Surrogate-model predictions

Crystal & Symmetry & System & Method & Remark & ε(+2/+1) − Ev [eV] \\
\hline
HfO2 & Pca21 & O on Hf's site next to W on Hf's site & ML-estimated hybrid DFT (HSE06) & shallow levels aren't counted & 2.81 \\